Within ML-r²SCAN, Si in the Co matrix (T = 550 K) is found to have a free energy of segregation to grain boundaries of -0.29 eV. Ge in the Pd matrix (T = 450 K) was studied in ML-r²SCAN, where its free energy of segregation to grain boundaries equals -0.62 eV.